Surrogate-model predictions

monoclinic HfO2 (space group P21/c), P occupying one O site and a single Lu atom replacing Hf side by side; estimated HSE06; fixed-charge binding energy for Lu_Hf(-1) + P_O(+7) → Lu_Hf–P_O(+6): 1.84 eV